Estimated by a model fitted to DFT

formula; theory; remark; result
Mo3Ga(111)/Pd3P2S8(0001) interface; surrogate r2SCAN+rVV10; this method failed a lab check: work of separation; ideal work of separation (W_sep) 2.97 J/m^2
Hf(0001) on WSi2(001) (molybdenum disilicide structure); surrogate r2SCAN+rVV10; this method has passed no lab check, and failed one on pairs that react; separation work 4.31 J/m^2
hexagonal C(0001)/NaInSe2(11-20) interface; surrogate r2SCAN+rVV10; this method failed a lab check: work of separation; ideal work of separation (W_sep) 0.23 J/m^2
NbTe2(20-1)/Ti2GaC(0001) interface; surrogate r2SCAN+rVV10; -; ideal work of separation (W_sep) 2.51 J/m^2
Zn(0001) on B-ended NbB2(0001) (aluminium diboride structure); surrogate r2SCAN+rVV10; this method has passed no lab check, and failed one on pairs that react; separation work 1.76 J/m^2
PaIr3(100)/CrB(111) interface; surrogate r2SCAN+rVV10; -; ideal work of separation (W_sep) 4.76 J/m^2
Pt6Si5(001)/Ac(111) interface; surrogate r2SCAN+rVV10; -; ideal work of separation (W_sep) 3.08 J/m^2
NbIr(100)/Pt2Si(101) interface; surrogate r2SCAN+rVV10; -; ideal work of separation (W_sep) 3.7 J/m^2